Rough figures, taken from calculations and perturbed at random

We ran approximate HSE on Si on Hf's site next to interstitial O in HfO2 [Pca21] and found that its binding energy (positive if they attract) (Si_Hf(0) + O_i(0) → Si_Hf–O_i(0)) is 0.91 eV.